crystal	symmetry	functional	strongest infrared line [cm-1]
Ba3HoRu2O9	P63/mmc	ML-r2SCAN and HSE06	614
K2PdSi5S12	I4/mcm	ML-r2SCAN	507
CuInSn2O8	C2/c	ML-r2SCAN	547
Li2SnS3	Cc	ML-r2SCAN+rVV10 and r2SCAN	345